# Properties predicted by machine learning

Cd4Te3S in P-43m, interstitial Te
functional: ML-hybrid DFT (HSE06)
remark: further charges may be stable
charge-state transition level (+/0) referenced to the VBM: 0.38 eV

LaYGa₂O₆ in Fddd
functional: ML-hybrid DFT (HSE06)
estimated band gap: 4.87 eV

TaSe₃(001) (P2₁/m)/MgTe(101̄0) (P6₃mc) stack
functional: ML-r2SCAN+rVV10 with HSE06 band edges
remark: this method failed a lab check
n-type Schottky barrier: 2.33 eV

Ge3N4 in Fd-3m, interstitial Ge
functional: ML-DD-RSH-CAM
remark: further charges may be stable
charge-state transition level (+/0) referenced to the VBM: 3.37 eV

GaAlF₆ in R3̄, Mg dopant on a Ga site
functional: ML-r2SCAN with HSE06 band edges
remark: further charges may be stable
charge-state transition level (0/-) referenced to the VBM: 3.06 eV

R-3m PtCoO2(0001) on Pm-3m KHgF3(110)
functional: ML-r2SCAN+rVV10 with HSE06 band edges
remark: this method failed a lab check
n-type Schottky barrier: 0.43 eV

BaNbAs in Pnma, (210) surface
functional: ML-RPBE
CH₃ adsorption energy (RPBE): 0.35 eV

Au(001) on C-terminated Ti₃AlC(001) (antiperovskite type)
functional: ML-r2SCAN+rVV10
remark: this method failed a lab check
separation work: 3.04 J/m^2

Y(0001) contact to ML ZrS₂
functional: ML-r2SCAN+rVV10
unrelaxed separation energy per unit area: 3.01 J/m^2

NaCdAlP2 in P2/m
functional: ML-hybrid DFT (HSE06)
estimated band gap: 1.83 eV

Cs₂PbCl₆(100) (Fm3̄m)/Cu₂ZnGeTe₄(001) (I4̄) junction
functional: ML-r2SCAN+rVV10 with HSE06 band edges
VBO (Cs₂PbCl₆ − Cu₂ZnGeTe₄): -2.11 eV

Ca₂N contact to ML SnS
functional: ML-r2SCAN+rVV10
unrelaxed separation energy per unit area: 2.32 J/m^2